Pb2SrBiO6 (R-3) / ML-r²SCAN / figure of merit ρ_0λ: 45.8 ×10⁻¹⁶ Ω m²
CaYRhPd (Amm2) / ML-r²SCAN / 450 nm reflectance: 51.2 %
C₈H₁₀N₂O₇Se (P1̄, triclinic) / ML-r²SCAN+rVV10 / atomic volume: 9.48 Å³/atom
AlB2I3O9 (I-4m2) / ML-r²SCAN+rVV10 / DOS-weighted average phonon frequency ω_av: 468 cm⁻¹
Sr₃Ga₂N₄ (Pnna, orthorhombic) / ML-r²SCAN / position of the strongest infrared absorption band: 409 cm⁻¹
Ge₄Mg₅ (I4/mmm, tetragonal) / ML-r²SCAN / Young's modulus E: 58 GPa
Zn3Au4Al2 (I41/amd) / ML-r²SCAN / 550 nm reflectance: 74.2 %
ZnCoRuSn (F4̄3m, cubic) / ML-r²SCAN / max. atomic-sphere spin moment m_s: 1.17 μB